orthorhombic Co₂FeIn₂O₁₂Ti₄ (Imm2, orthorhombic)
functional: ML-HSE06
estimated band gap: 1.9 eV

rhombohedral CsO₅Sc₃ (R32, rhombohedral)
functional: ML-r2SCAN
electronic permittivity: 3.9